Learned estimates of DFT results for known or invented materials.

Hf2RbO4 (Pmmn, no. 59) by ML-r²SCAN => tensile modulus 92 GPa
Pd6S2As (P-62m, no. 189) by ML-r²SCAN => luminous transmittance T_lum for a 10 nm thin film 26.7 %
Sr2BaGe3S9 (P-1, no. 2) by ML-r2SCAN+rVV10 and r2SCAN => ΣI_IR 4032 km/mol
Bi3La2Ba4O2 (Pmm2, no. 25) by ML-r2SCAN+rVV10 => ratio of absorption cross-section to particle volume for a small sphere suspended in water at wavelengths of 400 to 700 nm 9.9 μm²/μm³